Estimates for ideal, clean interfaces

We ran surrogate r²SCAN+rVV10 on a Mo2GaC(10-10)/gadolinium aluminate (001) stack (remark: this method failed a lab check: work of separation) and found that its work of interfacial separation is 1.12 J m⁻². We ran surrogate r²SCAN+rVV10 on an AuSn4(010)/Pt2Si3(0001) stack and found that its work of interfacial separation is 1.62 J m⁻². We ran surrogate r²SCAN+rVV10 on the W-terminated tungsten carbide-structured tungsten carbide (0001)–platinum(001) interface (remark: this method has passed no lab check, and failed one on pairs that react) and found that its work of separation (WoS) is 6.02 J m⁻². When an YAg(111)/neodymium hexaboride (111) stack is calculated with surrogate r²SCAN+rVV10, the work of interfacial separation is 2.05 J m⁻². When a LiGa(111)/NbPd3(101) stack is calculated with surrogate r²SCAN+rVV10, the work of interfacial separation is 2.71 J m⁻². We ran surrogate r²SCAN+rVV10 on a ZrPtGe(001)/ditungsten boride (001) stack and found that its work of interfacial separation is 4.38 J m⁻². We ran surrogate r²SCAN+rVV10 on a PZT 50/50 (100) [perovskite (110)]/zinc aluminate (110) stack and found that its work of interfacial separation is 2.89 J m⁻². When P-3m1 SrMg2Sb2(0001) on Fm-3m NaBr(100) is calculated with surrogate r²SCAN+rVV10, the work of interfacial separation is 0.43 J m⁻². We ran surrogate r²SCAN+rVV10 on Cmcm V2B3(111) on Cmcm ZrSi(001) and found that its work of interfacial separation is 2.93 J m⁻². When a copper(110)/Pt2Te3(0001) stack is calculated with surrogate r²SCAN+rVV10, the work of interfacial separation is 1.4 J m⁻². When a Cu3Al(021)/TiAlN2(110) [rock salt (100)] stack is calculated with surrogate r²SCAN+rVV10, the work of interfacial separation is 1.61 J m⁻². When a calcium selenide (100)/BaZrN2(001) stack is calculated with surrogate r²SCAN+rVV10, the work of interfacial separation is 0.96 J m⁻². We ran surrogate r²SCAN+rVV10 on a rhodium(111)/potassium hexachloropalladate(IV) (100) stack (remark: this method failed a lab check: work of separation) and found that its work of interfacial separation is 0.55 J m⁻². When a niobium arsenide (001)/chromium(100) stack is calculated with surrogate r²SCAN+rVV10, the work of interfacial separation is 3.66 J m⁻². We ran surrogate r²SCAN+rVV10 on Fm-3m ScAs(100) on P63/mmc Nb2AlC(0001) and found that its work of interfacial separation is 3.28 J m⁻². We ran surrogate r²SCAN+rVV10 on P63/mmc Mg(0001) on I4/mcm Ta2Ni(110) and found that its work of interfacial separation is 2.82 J m⁻².